Approximate values from a learned model.

[ML-r2SCAN+rVV10] cubic silver bromide (100) deposited on orthorhombic gadolinium scandate (001) (remark: this method failed a lab check): separation work = 0.9 J/m²
[ML-r2SCAN+rVV10] hexagonal osmium(10-11) deposited on rhombohedral lithium cobalt oxide (0001), coincidence cell 2 (remark: this method failed a lab check): separation work = 1.1 J/m²
[ML-r2SCAN+rVV10] F-43m CdSe(110) on I-42d MgSiAs2(001) (remark: this method failed a lab check): separation work = 0.9 J/m²
[ML-r2SCAN+rVV10] orthorhombic titanium monosilicide (001) deposited on orthorhombic barium magnesium fluoride (010) (remark: this method failed a lab check): separation work = 0.6 J/m²
[ML-r2SCAN+rVV10] hexagonal beryllium oxide (10-10) deposited on cubic YNi2(111) (remark: this method failed a lab check): separation work = 1.8 J/m²
[ML-r2SCAN+rVV10] P63/mmc WB2(10-12) on I4/mcm AgAuF4(100) (remark: this method failed a lab check): separation work = 3.2 J/m²
[ML-r2SCAN+rVV10] cubic YIr2(111) deposited on hexagonal neodymium(0001) (remark: this method failed a lab check): separation work = 3.3 J/m²
[ML-r2SCAN+rVV10] orthorhombic scandium monosilicide (001) deposited on orthorhombic barium carbonate (100) (remark: this method failed a lab check): separation work = 0.9 J/m²
[ML-r2SCAN+rVV10] indium monoselenide (0001) [P6_3/mmc] deposited on cubic tantalum nitride (100) (remark: this method failed a lab check): separation work = 0.8 J/m²
[ML-r2SCAN+rVV10] P63/mmc Mg(0001) on I41/amd CaCrO4(100) (remark: this method failed a lab check): separation work = 1.9 J/m²
[ML-r2SCAN+rVV10] Ima2 Ba2In2O5(100) on Fd-3m Ge(100), fit 3 (remark: this method failed a lab check): separation work = 2.4 J/m²
[ML-r2SCAN+rVV10] cubic CuAu3(100) deposited on orthorhombic Sr3Sn2O7(100) (remark: this method failed a lab check): separation work = 1.1 J/m²
[ML-r2SCAN+rVV10] tetragonal tin(100) deposited on hexagonal NbAu2(10-10) (remark: this method failed a lab check): separation work = 2.9 J/m²
[ML-r2SCAN+rVV10] cubic tantalum(110) deposited on orthorhombic magnesium germanium nitride (100) (remark: this method failed a lab check): separation work = 3.3 J/m²
[ML-r2SCAN+rVV10] cubic cadmium sulfide (110) deposited on hexagonal molybdenum ditelluride (0001), coincidence cell 2 (remark: this method failed a lab check): separation work = 0.3 J/m²
[ML-r2SCAN+rVV10] cubic ScPd3(110) deposited on hexagonal indium nitride (0001)A (remark: this method failed a lab check): separation work = 2.9 J/m²
[ML-r2SCAN+rVV10] cubic lithium(110) deposited on tetragonal trinickel phosphide (110) (remark: this method failed a lab check): separation work = 2.2 J/m²
[ML-r2SCAN+rVV10] P63/mmc Nb2GaC(0001) on F-43m CdTe(110) (remark: this method failed a lab check): separation work = 2.2 J/m²
[ML-r2SCAN+rVV10] cubic scandium monosulfide (100) deposited on cubic copper(100), coincidence cell 4 (remark: this method failed a lab check): separation work = 1.6 J/m²
[ML-r2SCAN+rVV10] cubic barium fluoride (110) deposited on trigonal SrMg2As2(0001) (remark: this method failed a lab check): separation work = 0.8 J/m²
[ML-r2SCAN+rVV10] cubic aluminum(111) deposited on rhombohedral silver thioarsenite (11-20) (remark: this method failed a lab check): separation work = 1.1 J/m²
[ML-r2SCAN+rVV10] orthorhombic calcium stannate (010) deposited on rhombohedral strontium cyanamide (01-12) (remark: this method failed a lab check): separation work = 1.4 J/m²
[ML-r2SCAN+rVV10] Fm-3m Cu(111) on F-43m AlAs(110) (remark: this method failed a lab check): separation work = 1.7 J/m²
[ML-r2SCAN+rVV10] P6/mmm SrAg5(0001) on I4mm Pb2ZrTiO6(110) [perovskite (100)] (remark: this method failed a lab check): separation work = 1.2 J/m²
[ML-r2SCAN+rVV10] monoclinic Ta2Te3(20-1) deposited on hexagonal molybdenum disulfide (0001) (remark: this method failed a lab check): separation work = 0.3 J/m²
[ML-r2SCAN+rVV10] tetragonal molybdenum dioxide (100) deposited on cubic aluminum antimonide (100), coincidence cell 2 (remark: this method failed a lab check): separation work = 1.5 J/m²
[ML-r2SCAN+rVV10] tetragonal barium hydride bromide (101) deposited on cubic Ca3PN(110) (remark: this method failed a lab check): separation work = 0.6 J/m²
[ML-r2SCAN+rVV10] P213 OsSi(110) on P-4m2 InGaP2(112) [zincblende (110)] (remark: this method failed a lab check): separation work = 2.1 J/m²
[ML-r2SCAN+rVV10] orthorhombic strontium zirconate (010) deposited on rhombohedral calcium cyanamide (01-12) (remark: this method failed a lab check): separation work = 1.2 J/m²
[ML-r2SCAN+rVV10] cubic Pd3Sn(110) deposited on trigonal aluminum arsenate (0001) (remark: this method failed a lab check): separation work = 1.3 J/m²
[ML-r2SCAN+rVV10] cubic calcium oxide (100) deposited on orthorhombic tantalum(V) nitride (023) (remark: this method failed a lab check): separation work = 1.2 J/m²
[ML-r2SCAN+rVV10] orthorhombic iron carbide (011) deposited on gallium selenide (0001) [P-6m2] (remark: this method failed a lab check): separation work = 0.8 J/m²